Machine-learning estimates, not calculations

Ti6Ge5 (011)/BaCu2S2 (001) | ML-predicted r²SCAN+rVV10 (remark: this method failed a lab check: work of separation) | work of separation 2.71 J/m²
Ir (100)/SrTiO3 (100) | ML-predicted r²SCAN+rVV10 (remark: this method failed a lab check: work of separation) | work of separation 2.94 J/m²
Ta2C (01-11)/SbI3 (10-11) | ML-predicted r²SCAN+rVV10 (remark: this method failed a lab check: work of separation) | work of separation 1.61 J/m²
HoMg (110)/TiAl3 (112) | ML-predicted r²SCAN+rVV10 | work of separation 2.34 J/m²
I4/mmm VNi3(001) on R-3c Al2O3(01-12) | ML-predicted r²SCAN+rVV10 (remark: this method failed a lab check: work of separation) | work of separation 2.87 J/m²
I-4 Ni3P(100) on Cmcm ZrGe2(010) | ML-predicted r²SCAN+rVV10 | work of separation 3.31 J/m²
Sr (111) on SrSnO3 (001) | ML-predicted r²SCAN+rVV10 (remark: this method failed a lab check: a work of adhesion's change between two substrates) | work of separation 2.36 J/m²
TmAu (111)/cubic CuI (110) | ML-predicted r²SCAN+rVV10 (remark: this method failed a lab check: work of separation) | work of separation 1.59 J/m²
Cr2AlC (0001)/Ag (100) | ML-predicted r²SCAN+rVV10 | work of separation 3.03 J/m²
I-42m Cu2HgSiTe4(001) on Fd-3m Si(100) | ML-predicted r²SCAN+rVV10 | work of separation 1.18 J/m²
MgAu (111)/PrHg (110) | ML-predicted r²SCAN+rVV10 | work of separation 1.96 J/m²
Pt(001) on V-ended VB2(0001) (aluminium diboride structure) | ML-predicted r²SCAN+rVV10 (remark: this method has passed no lab check, and failed one on pairs that react) | work of separation 6.24 J/m²